These calculated values have been blurred a little, so none is exact.

The approximate r2SCAN+rVV10 number for the work of separation of Ag(111) on Sr-ended SrZrO3(010) (orthorhombic perovskite structure) (remark: this method failed a lab check: a work of adhesion's change between two substrates) is about 0.7 J/m².
Approximate r2SCAN+rVV10 puts the work of separation for cubic FeNi3(110) on a cubic BeSe(110) substrate (remark: this method failed a lab check: work of separation) at 1.58 J/m².
The approximate r2SCAN+rVV10 functional places the work of separation for delafossite PtCoO2(01-12) on a spinel ZnCr2O4(100) substrate (remark: this method failed a lab check: work of separation) at about 2.0 J/m².
For Cu(111) on LaOCl(001) (matlockite structure) (remark: this method failed a lab check: a work of adhesion's change between two substrates), the work of separation at the approximate r2SCAN+rVV10 level of theory is about 0.40 J/m².
Entry for tetragonal TaRu(111) on a rhombohedral Bi2Te3(0001) substrate (remark: this method failed a lab check: work of separation): approximate r2SCAN+rVV10 work of separation = about 1.5 J/m².
Note on tetragonal Sr2Nb5O9(001) on an orthorhombic LaYO3(100) substrate (remark: this method failed a lab check: work of separation): work of separation with approximate r2SCAN+rVV10 is about 1.25 J/m².
Approximate r2SCAN+rVV10 | orthorhombic Ni3B(011) on a monoclinic Y2MoO6(010) substrate (remark: this method failed a lab check: work of separation) | work of separation | 1.57 J/m²
The approximate r2SCAN+rVV10 prediction for the work of separation of full-Heusler Co2FeSi(110) on a monoclinic Ga2Se3(010) substrate (remark: this method failed a lab check: work of separation) is about 1.84 J/m².
The work of separation that approximate r2SCAN+rVV10 assigns to Im-3m Fe(110) on I41/amd GdVO4(100) (remark: this method failed a lab check: work of separation) is about 1.46 J/m².
Property: work of separation; system: tetragonal TiAlN2(001) [rock salt (100)] on a Mn5Si3-type Ti5Si3(10-10) substrate; approximate r2SCAN+rVV10 value: 4.02 J/m².
Density functional theory with approximate r2SCAN+rVV10 puts the work of separation for orthorhombic BaCu2S2(100) on an orthorhombic perovskite BaTiO3(100) substrate at about 1.75 J/m².
Note that the approximate r2SCAN+rVV10 work of separation for P-3m1 Sb2Te(0001) on Cmcm TlI(001) (remark: this method failed a lab check: work of separation) is about 0.14 J/m².
This section concerns Pbam Ru5Si3(110) on Pm-3m HfIr3(110), whose work of separation in approximate r2SCAN+rVV10 is 5.68 J/m².
For a system consisting of Pm-3m BaSnO3(110) on P-4m2 AlGaAs2(100) [zincblende (110)], the approximate r2SCAN+rVV10 work of separation is 1.5 J/m².
The approximate r2SCAN+rVV10 functional places the work of separation for Ti(0001) deposited on graphite-type C(0001) (remark: this method failed its lab check) at 2.45 J/m².
Evaluating the work of separation for A15 Nb3Au(100) on a tetragonal WO3(001) substrate (remark: this method failed a lab check: work of separation) with approximate r2SCAN+rVV10 gives 3.36 J/m².
For reference, the approximate r2SCAN+rVV10 work of separation for face-centered cubic Au(100) on an orthorhombic Cu3Sn(001) substrate is about 2.21 J/m².
The approximate r2SCAN+rVV10 work of separation for rhombohedral Bi2Te3(0001) on an orthorhombic Au2O3(010) substrate is about 1.0 J/m².
